| compound | symmetry | system | method | result |
|---|---|---|---|---|
| Ta12Ti3H2C9(112) slab | P-4, tetragonal | - | ML-r²SCAN | r2SCAN Ead(OOH) 1.53 eV |
| Zn4B2P(031) slab | Pnma, orthorhombic | - | an ML model of the study of adsorption in HSE06+D4 (starting from r2SCAN's structures) | OH adsorption energy (HSE06+D4) -1.15 eV |
| SnSi2As3(010) slab | C2/m, monoclinic | - | ML-r²SCAN | r2SCAN Ead(CH3) 0.26 eV |
| SbPd7Si8 | P-1 | (01-1) surface | ML-RPBE | RPBE adsorption energy of N -0.21 eV |
| Nd2ReO5 | I4/m | (101) surface | an ML model of the study of adsorption in HSE06 (starting from r2SCAN+rVV10's structures) | adsorption energy E_ads of S at the HSE06 level -0.34 eV |
| Zr3Ga2C(110) slab | P4132, cubic | - | an ML model of the study of adsorption in HSE06+D4 (starting from r2SCAN's structures) | HSE06+D4 adsorption energy of nitrogen -2.29 eV |
| Sc8C3ON3(10-11) slab | R-3m, rhombohedral | - | ML-RPBE | RPBE adsorption energy of N -1.25 eV |
| Ti2BN(10-11) slab | P-3m1, trigonal | - | ML-r²SCAN | DFT-r2SCAN adsorption energy of atomic hydrogen -1.03 eV |